{"formula": "Y₂Co₂MnSi₂O₁₀", "sg": "P2₁/c", "case": "(001) facet", "xc": "ML-r2SCAN+U", "ionization potential (IP) [eV]": 5.2}
{"formula": "Ba2PtGa3Al4", "sg": "P-4m2", "case": "Pt and Ga on each other's sites, charge: 0", "xc": "ML-r²SCAN", "swap energy ΔE_swap for two nearby atoms [eV]": 0.0}
{"formula": "cubic C (110) covered by cubic NbRh₃ (110), lattice match 3", "xc": "ML-r2SCAN+rVV10 with HSE06 band edges", "remark": "this method failed a lab check", "n-type SBH [eV]": 4.3}
{"formula": "ZrPa4NiSn2Pt6", "sg": "P4/mbm", "xc": "ML-r²SCAN", "E_f [eV atom⁻¹]": -0.9}